Machine-learning estimates, not calculations

formula & method & remark & work of separation [J/m²] \\
\hline
Y(0001) on KCl(110) (rock salt structure) & ML-estimated r²SCAN+rVV10 & this method failed a lab check: a work of adhesion's change between two substrates & 0.7 \\
RbAlF$_{4}$(111) with an In(001) overlayer & ML-estimated r²SCAN+rVV10 & this method failed a lab check: work of separation & 0.28 \\
cubic potassium hexachloroplatinate (110) covered by cubic strontium fluoride (110) & ML-estimated r²SCAN+rVV10 & - & 0.2 \\
PdTe$_{2}$(0001) with an Ir$_{4}$Si$_{5}$(001) overlayer & ML-estimated r²SCAN+rVV10 & - & 1.45 \\
cubic C(100) with a CaPdF$_{6}$(10$\bar{1}$1) overlayer & ML-estimated r²SCAN+rVV10 & - & 0.55 \\
TaN(10$\bar{1}$1) (P$\bar{6}$m2) with a PrHg(110) overlayer & ML-estimated r²SCAN+rVV10 & - & 2.87 \\
Im-3m Mo(100) on P4/mmm TiAlN2(001) [rock salt (100)] & ML-estimated r²SCAN+rVV10 & - & 3.19 \\
Ca(111) with a hexagonal NbN(10$\bar{1}$0) overlayer & ML-estimated r²SCAN+rVV10 & - & 2.4 \\
GdScO$_{3}$(001) with a CaZrO$_{3}$(100) overlayer & ML-estimated r²SCAN+rVV10 & - & 3.04 \\
NaCl(100) with a monoclinic Al$_{2}$O$_{3}$(100) overlayer & ML-estimated r²SCAN+rVV10 & - & 0.29 \\
MnBi(10$\bar{1}$0) with a TiB(001) overlayer & ML-estimated r²SCAN+rVV10 & - & 2.47 \\
P63/mmc Nb2AlC(0001) on P63/mcm Y5Si3(0001) & ML-estimated r²SCAN+rVV10 & - & 3.43 \\
TaMoN(001) with a SrPd$_{5}$(10$\bar{1}$0) overlayer & ML-estimated r²SCAN+rVV10 & - & 2.41 \\
Fm-3m NiSi2(111) on Pmn21 Ag3AsS4(010) & ML-estimated r²SCAN+rVV10 & this method failed a lab check: work of separation & 1.44 \\
Nb$_{5}$B$_{6}$(010) with a PdCu$_{3}$(100) overlayer & ML-estimated r²SCAN+rVV10 & - & 3.99 \\
Ti$_{6}$O(0001) with a ZrS(001) overlayer & ML-estimated r²SCAN+rVV10 & - & 3.04 \\